compound; symmetry; theory; remark; highest Γ-point phonon frequency [cm⁻¹]
hexagonal ErCuIn; P-62m; ML-DFT-r2SCAN; without LO-TO splitting; 184
hexagonal RbCdCl3; P6_3/mmc; ML-r²SCAN+U; without LO-TO splitting; 277
Ra2SiO2S2; P21/m; ML-DFT-r2SCAN; without LO-TO splitting; 878
tetragonal HoCr4Fe3O13; I-42m; ML-r²SCAN+U; without LO-TO splitting; 716
tetragonal Na2LiTa3O9; P-42m; ML-DFT-r2SCAN; without LO-TO splitting; 925
Ca3C3Te; P1; ML-DFT-r2SCAN; without LO-TO splitting; 1747
trigonal BePdTeO6; P-31c; ML-DFT-r2SCAN; without LO-TO splitting; 780
PdP3S9; P-1; ML-DFT-r2SCAN; without LO-TO splitting; 634
orthorhombic Gd2HfS5; Pnma; ML-DFT-r2SCAN; without LO-TO splitting; 358
rhombohedral ZnSnAsP; R3m; ML-r²SCAN+rVV10; without LO-TO splitting; 336
cubic ordered Hg0.25Mg0.75Te; P-43m; ML-r²SCAN+rVV10; without LO-TO splitting; 266
monoclinic Rb2MnTe4Rh; P2_1/c; ML-DFT-r2SCAN; without LO-TO splitting; 237
tetragonal Cu2CdGeTe4; I-42m; ML-DFT-r2SCAN; without LO-TO splitting; 221
tetragonal Be4Sb5I; I-4; ML-r²SCAN+rVV10; without LO-TO splitting; 521
RbH2C10O8Te4; R3; ML-DFT-r2SCAN; without LO-TO splitting; 2700
monoclinic AgPdP2O7; C2; ML-DFT-r2SCAN; without LO-TO splitting; 1123
tetragonal Cu2CoO4; I4_1/a; ML-r²SCAN+U; without LO-TO splitting; 658
monoclinic SrNi2Te3O8Cl2; P2_1/c; ML-r²SCAN+U; without LO-TO splitting; 800
Pd6Au2Sb; C2/m; ML-DFT-r2SCAN; without LO-TO splitting; 206
Gd2Mn3SnO11; Cmmm; ML-DFT-r2SCAN; without LO-TO splitting; 734
monoclinic La2YTa3O12; C2/c; ML-r²SCAN+U; without LO-TO splitting; 834
Ti4Zn2GaBiO13; Pnma; ML-DFT-r2SCAN; without LO-TO splitting; 828
monoclinic Ta2RhTe6; C2/m; ML-DFT-r2SCAN; without LO-TO splitting; 220
cubic CeGaNi4; F-43m; ML-DFT-r2SCAN; without LO-TO splitting; 290
monoclinic Rb2KInF6; -; ML-DFT-r2SCAN; without LO-TO splitting; 493
orthorhombic BiVO4; Cmce; ML-DFT-r2SCAN; without LO-TO splitting; 925
CaZr2Nb10Sb3Au3; Cmmm; ML-DFT-r2SCAN; without LO-TO splitting; 255
trigonal NaPbInCl6; P-31c; ML-r²SCAN+rVV10; without LO-TO splitting; 284
GaPSeS3; P1; ML-DFT-r2SCAN; without LO-TO splitting; 535
orthorhombic Cu(OH)Br; Pbca; ML-r²SCAN+rVV10; without LO-TO splitting; 3360
monoclinic Ba3La(CN2)2F5; Cm; ML-DFT-r2SCAN; without LO-TO splitting; 2155
CsSn2GeP3O14; Cm; ML-DFT-r2SCAN; without LO-TO splitting; 1193